These calculated values have been blurred a little, so none is exact

approximate HSE06 run on β-Ga2O3, H atom at an interstitial site beside Ca at a Ga site finished: transition level above valence band (+1/0) = 0.41 eV
approximate HSE06 run on wurtzite GaN, one Fe atom in place of a host Ga atom with the In_Ga substitutional defect as its nearest neighbour finished: +1/0 thermodynamic level (from VBM) = 0.24 eV
approximate HSE06 run on m-HfO2, Sc substituting for Hf next to interstitial Cu finished: energy of the +2/+1 transition above the valence band top = 1.26 eV
approximate HSE06 run on zinc-blende GaAs (F-43m), B-on-Ga substitution adjacent to an empty As lattice site (remark: B_Ga–v_As can rearrange into a lower defect) finished: thermodynamic charge transition level (+3/+1) from the valence band = -0.01 eV